Surrogate-model predictions for materials that may not exist (not first-principles results)

| formula | symmetry | case | method | remark | result |
|---|---|---|---|---|---|
| MgHfZn17 | R3m | (01-12) surface | ML-RPBE | - | energy of hydrogen adsorption with the revised Perdew–Burke–Ernzerhof (RPBE) functional -0.2 eV |
| cubic Ca(110) with a hexagonal Ti2AlC(0001) overlayer | - | - | ML-r²SCAN+rVV10 | this method failed a lab check | work per unit area to separate the interface into two free surfaces 2.0 J m⁻² |